compound & symmetry & case & theory & remark & result \\
\hline
NaPN2 & Pnma & - & ML-r2SCAN, quasi-harmonic to first order & - & αV/3 at 300 K (r2SCAN) 12.5 ppm/K \\
hexagonal Hf6Be5CsPTe6 & P-62m & - & ML-r2SCAN+rVV10 & - & G-modulus 28.3 GPa \\
Ga0.875In0.125P/Al0.3125Ga0.6875As0.5P0.5 (substrate: GaAs(001)) & - & - & ML-HSE06 + spin-orbit coupling & this method failed a lab check & band offset VBM(In0.125Ga0.875P) − VBM(Al0.3125Ga0.6875As0.5P0.5) 0.00 eV \\
Sn(100) deposited on orthorhombic perovskite-structured LaScO3(010) & - & - & ML-r2SCAN+rVV10 with HSE06 band edges & - & Schottky barrier to the conduction band 2.76 eV \\
triclinic TaAlBa2O6 & P-1 & neutral Va_Ta center, Ta-rich & ML-r2SCAN & - & defect formation enthalpy ΔHf 15.97 eV \\
Sr0.5Pb0.5Zr0.5Hf0.5O3/PbHfO3 (substrate: NdGaO3(001)) & - & - & an ML model of a dielectric-dependent hybrid + spin-orbit coupling & this method failed a lab check & band offset CBM(PbHfO3) − CBM(Sr0.5Pb0.5Zr0.5Hf0.5O3) -0.88 eV \\
amorphous Al17.1Hf10.5Ta7.3O65 & - & - & ML-r2SCAN+rVV10 & a learned potential made the glass & energy of formation from the elements -3.32 eV per atom \\
IrO2 on c-BN(001) & - & - & ML-r2SCAN with HSE06 band edges & this method failed a lab check & Schottky barrier to the conduction band 4.35 eV \\
YRh5/AlGaN2(0001) interface & - & - & ML-r2SCAN & - & interface energy 0.44 J/m2 \\
Ga0.5In0.5As/In0.1875Al0.5625Ga0.25As (substrate: InP(001)) & - & - & ML-HSE06 + spin-orbit coupling & this method failed a lab check & band offset CBM(In0.1875Al0.5625Ga0.25As) − CBM(In0.5Ga0.5As) 0.65 eV \\
Zn0.5Cd0.5Se0.5Te0.5/In0.0625Al0.4375Ga0.5As0.5Sb0.5 (substrate: GaSb(110)) & - & - & ML-HSE06 + spin-orbit coupling & this method failed a lab check & band offset VBM(Zn0.5Cd0.5Se0.5Te0.5) − VBM(In0.0625Al0.4375Ga0.5As0.5Sb0.5) -0.72 eV \\
orthorhombic CuAc2O4 & Cmce & - & ML-r2SCAN+U & - & G-modulus 59 GPa \\
La/c-BN(110) interface & - & - & ML-r2SCAN & - & interface energy 1.87 J/m2 \\
triclinic SnZnLi2Te4 & P-1 & - & ML-r2SCAN+rVV10 & - & isotopically pure average lattice thermal conductivity at 300 K (r2SCAN, BTE) 2.98 W/m·K \\
tetragonal Gd2AsO5 (121) surface & P4/n & - & ML-r2SCAN & - & valence band maximum below the vacuum level 5.89 eV \\
F-43m ScAuSn(110) on P4/nmm Ba2OTe(001) & - & - & ML-r2SCAN+rVV10 with HSE06 band edges & - & band offset VBM(ScAuSn) − VBM(Ba2OTe) 2.05 eV \\
monoclinic Cd3SSe2 & Cc & - & ML-r2SCAN and r2SCAN+rVV10 & - & static dielectric constant κ 9.7 \\
Cd0.8125Zn0.1875Se/Zn0.375Cd0.25Mg0.375Se0.9375Te0.0625 (substrate: Zn0.125Cd0.875Se(001)) & - & - & ML-HSE06 + spin-orbit coupling & this method failed a lab check & band offset VBM(Zn0.1875Cd0.8125Se) − VBM(Zn0.375Cd0.25Mg0.375Se0.9375Te0.0625) 0.07 eV \\
C49-TiSi2/AlGaN2(10-10) interface & - & - & ML-r2SCAN with HSE06 band edges & this method failed a lab check & Schottky barrier to the conduction band 1.33 eV \\
triclinic U6InSr5Gd12O36 & P-1 & - & ML-HSE06 & - & enthalpy of formation -3.33 eV per atom \\
monoclinic Bi2SO5 & Cc & - & ML-HSE06 & - & ε∞ 4.77 \\
Rh3ZnIn4 & I4/mmm & - & ML-r2SCAN & - & enthalpy of formation -0.34 eV per atom \\
PbTe(110) [Fm-3m]/Mg3Sb2(0001) [P-3m1] heterojunction & - & - & ML-r2SCAN+rVV10 with HSE06 band edges & - & band offset VBM(PbTe) − VBM(Mg3Sb2) -0.65 eV \\
hexagonal Cu4BaCs12O11 & P63mc & - & ML-r2SCAN+U+rVV10 and HSE06 & - & ε∞ 3.38 \\
rhombohedral Li8AgSe8 & R3m & - & ML-r2SCAN+rVV10 & - & predicted electronic band gap 0.00 eV \\
tetragonal TaPa5Si4 (110) surface & P4/m & - & ML-r2SCAN+rVV10 & - & surface energy per unit area 2.05 J/m2 \\
tetragonal HgRb2I4 & I-42m & - & ML-r2SCAN+rVV10 & - & hole eff. mass 1.32 mₑ \\
orthorhombic InAg3Ba4 & Pmm2 & - & ML-r2SCAN & - & B0 22.3 GPa \\
trigonal Zr2NaN3 & P-3m1 & Va_N center, in the growth that favours it most & ML-r2SCAN with HSE06 band edges & further charges may be stable & formation energy ΔEf with the Fermi level at the center of the bandgap 0.10 eV \\
CuI(111)A [F-43m]/ZnS(110) [F-43m] heterojunction & - & - & ML-r2SCAN+rVV10 with HSE06 band edges & - & band offset VBM(CuI) − VBM(ZnS) 1.43 eV \\
amorphous Si21.1Al10La4.7O64.2 & - & - & an ML model of a learned potential & - & dens. 2.92 g/cc \\
monoclinic Bi2CaSiO6 (010) surface & Cc & - & ML-r2SCAN & - & valence band maximum below the vacuum level 6.04 eV \\